Calculated results with some random noise added

## monoclinic HfO2, C on the O sublattice and In at a site normally held by Hf on neighbouring sites
approximate HSE06 results
remark: the host may rearrange around C_O–In_Hf(+5)
E(+5/+3) − E_VBM: 1.87 eV